Approximate values from a learned model for materials that may not exist (not simulated directly)

We ran ML-DFT (r2SCAN) on Zr2TaCo (P4/mmm) and found that its absorptive part of the interband relative permittivity at 1.5 eV is 30.2.
When Al$_{2}$Sr$_{5}$Si$_{3}$O$_{14}$ (C2/c) is calculated with ML-hybrid DFT (HSE06), the estimated minimum direct energy gap is 6.34 eV.